About these data: all values are estimated by a machine-learned model of the named method and are neither calculated nor measured. Some random noise has been added.

Note that the ML-predicted HSE06 binding energy for the nearest-neighbour pair of the Pd-on-Ge substitution and Be substituting for Ge in SiGe (remark: all defects neutral) is about 0.0 eV.
System: the Co(0001)/delafossite-type PtCoO2(01-12) interface with 4.3 atoms of Cl per square nanometre (remark: this method has passed no lab check, and failed one on pairs that react); functional: ML-predicted r2SCAN+rVV10; separation energy per unit area (after relaxation, impurity kept on the side that minimizes the energy): 0.6 J/m2.
If you need the neutral complex binding energy for the Cu-on-Ge substitution and the Be_Si substitutional defect side by side in SiGe, ordered as zinc blende (the real alloy is random), ML-predicted HSE06 gives 0.6 eV.
Going by ML-predicted HSE06, the vacancy-dopant cluster binding energy (amount by which the neutral cluster lies below all its isolated neutral parts) for a dopant-vacancy complex of composition SiSnV in germanium should be about 0.66 eV.
Evaluating the attachment energy (one extra neutral interstitial joining a neutral cluster, positive if bound) for an extra Pd atom between lattice sites held at a single InV defect in silicon with ML-predicted HSE06 gives about 3.34 eV.
Turning to Cu substituting for Si in the first coordination shell of substitutional Sn on the Ge site in SiGe (remark: all defects neutral), the ML-predicted HSE06 defect-pair binding energy amounts to 0.3 eV.
For reference, the ML-predicted r2SCAN+rVV10 interfacial work of separation for the Tl(0001)/ζ-Fe2N-type W2C(111) interface with Cl at a dose of 1.2e15 cm^-2 (remark: this method has passed no lab check, and failed one on pairs that react) is about 1.3 J/m².
